{"compound": "MnAgRbI4", "space_group": "I-4", "method": "ML-r2SCAN+U+rVV10", "remark": "without LO-TO splitting", "ω_max(Γ) [cm-1]": 181}
{"compound": "Hf2C", "space_group": "Pnma", "method": "ML-DFT (r2SCAN)", "remark": "without LO-TO splitting", "ω_max(Γ) [cm-1]": 594}
{"compound": "MnRu3Si4", "space_group": "R3", "method": "ML-DFT (r2SCAN)", "remark": "without LO-TO splitting", "ω_max(Γ) [cm-1]": 444}
{"compound": "LaSc(AsO4)2", "space_group": "P-3m1", "method": "ML-r2SCANh", "remark": "without LO-TO splitting", "ω_max(Γ) [cm-1]": 965}
{"compound": "Hf2NiO5", "space_group": "P21/c", "method": "ML-r2SCAN+U", "remark": "without LO-TO splitting", "ω_max(Γ) [cm-1]": 753}
{"compound": "Sr2Cs3H7", "space_group": "I4/mmm", "method": "ML-DFT (r2SCAN)", "remark": "without LO-TO splitting", "ω_max(Γ) [cm-1]": 1062}
{"compound": "Y2GeS4", "space_group": "Fd-3m", "method": "ML-r2SCAN+rVV10", "remark": "without LO-TO splitting", "ω_max(Γ) [cm-1]": 314}
{"compound": "LaB2O4F", "space_group": "Pbca", "method": "ML-DFT (r2SCAN)", "remark": "without LO-TO splitting", "ω_max(Γ) [cm-1]": 1557}
{"compound": "Cu2Hg3In2S2Cl6", "space_group": "P-1", "method": "ML-HSEsol", "remark": "without LO-TO splitting", "ω_max(Γ) [cm-1]": 365}
{"compound": "CuMg2F6", "space_group": "Cmce", "method": "ML-DFT (r2SCAN)", "remark": "without LO-TO splitting", "ω_max(Γ) [cm-1]": 578}
{"compound": "Pt3In2Li8Se6S4", "space_group": "Cmc21", "method": "ML-DFT (r2SCAN)", "remark": "without LO-TO splitting", "ω_max(Γ) [cm-1]": 421}
{"compound": "Hf3AlN5", "space_group": "Cm", "method": "ML-DFT (r2SCAN)", "remark": "without LO-TO splitting", "ω_max(Γ) [cm-1]": 783}
{"compound": "HfLiNaF6", "space_group": "P-31c", "method": "ML-DFT (r2SCAN)", "remark": "without LO-TO splitting", "ω_max(Γ) [cm-1]": 599}
{"compound": "δ-LaB3O6", "method": "ML-DFT (r2SCAN)", "remark": "without LO-TO splitting", "ω_max(Γ) [cm-1]": 1283}
{"compound": "B2Se", "space_group": "Cmcm", "method": "ML-r2SCAN+rVV10", "remark": "without LO-TO splitting", "ω_max(Γ) [cm-1]": 1000}
{"compound": "RuGe2", "space_group": "I4/mcm", "method": "ML-DFT (r2SCAN)", "remark": "without LO-TO splitting", "ω_max(Γ) [cm-1]": 264}
{"compound": "Co2MnSe4", "space_group": "Fd-3m", "method": "ML-DFT (r2SCAN)", "remark": "without LO-TO splitting", "ω_max(Γ) [cm-1]": 289}
{"compound": "CrYO4Cl", "space_group": "C2/m", "method": "ML-DFT (r2SCAN)", "remark": "without LO-TO splitting", "ω_max(Γ) [cm-1]": 996}
{"compound": "Mn7NiTe9PdS4", "space_group": "Imma", "method": "ML-DFT (r2SCAN)", "remark": "without LO-TO splitting", "ω_max(Γ) [cm-1]": 300}
{"compound": "PdTl2F8", "space_group": "C2/m", "method": "ML-PBEsol+U", "remark": "without LO-TO splitting", "ω_max(Γ) [cm-1]": 541}
{"compound": "BrF11O17", "space_group": "P63/mmc", "method": "ML-DFT (r2SCAN)", "remark": "without LO-TO splitting", "ω_max(Γ) [cm-1]": 1304}
{"compound": "AlIn3", "space_group": "P63/mmc", "method": "ML-DFT (r2SCAN)", "remark": "without LO-TO splitting", "ω_max(Γ) [cm-1]": 206}
{"compound": "LiPaCSe", "space_group": "R-3m", "method": "ML-DFT (r2SCAN)", "remark": "without LO-TO splitting", "ω_max(Γ) [cm-1]": 593}
{"compound": "SnMnO4", "space_group": "P2/c", "method": "ML-r2SCAN+U", "remark": "without LO-TO splitting", "ω_max(Γ) [cm-1]": 769}
{"compound": "TiSi", "space_group": "F-43m", "method": "ML-HSE06+D3", "remark": "without LO-TO splitting", "ω_max(Γ) [cm-1]": 377}
{"compound": "Ag2Se2", "space_group": "P63/mmc", "method": "ML-DFT (r2SCAN)", "remark": "without LO-TO splitting", "ω_max(Γ) [cm-1]": 205}
{"compound": "ErGe3Pd5Rh3Au", "space_group": "P4/mmm", "method": "ML-DFT (r2SCAN)", "remark": "without LO-TO splitting", "ω_max(Γ) [cm-1]": 260}
{"compound": "Fe21Ta2B6", "space_group": "P-62m", "method": "ML-DFT (r2SCAN)", "remark": "without LO-TO splitting", "ω_max(Γ) [cm-1]": 604}
{"compound": "NaSc2Hg6Te7Se3", "space_group": "I-42d", "method": "ML-r2SCAN+rVV10", "remark": "without LO-TO splitting", "ω_max(Γ) [cm-1]": 256}
{"compound": "AuBiO2", "space_group": "C2/c", "method": "ML-DFT (r2SCAN)", "remark": "without LO-TO splitting", "ω_max(Γ) [cm-1]": 623}
{"compound": "Sr6CaHfIn6O18", "space_group": "R-3", "method": "ML-DFT (r2SCAN)", "remark": "without LO-TO splitting", "ω_max(Γ) [cm-1]": 678}
{"compound": "TiPu4Hf3O16", "space_group": "I-4m2", "method": "ML-DFT (r2SCAN)", "remark": "without LO-TO splitting", "ω_max(Γ) [cm-1]": 709}